Crystal  Space group  Method  Result
hexagonal Pd$_{4}$HgUZr$_{6}$Hf$_{3}$  #189  ML-r²SCAN  DOS at E$_{F}$ 0.83 per eV per atom
monoclinic ZrY$_{6}$Te$_{3}$S$_{2}$  #12  ML-r²SCAN  universal elastic anisotropy index 1.09
orthorhombic lanthanum potassium aluminum sulfide (La$_{2}$KAlS$_{5}$)  #36  ML-r²SCAN  hole polaron stabilization energy 96 meV
cubic Ir$_{2}$TiSn intermetallic  #225  ML-r²SCAN  mean sound velocity v$_{m}$ 2.02 km/s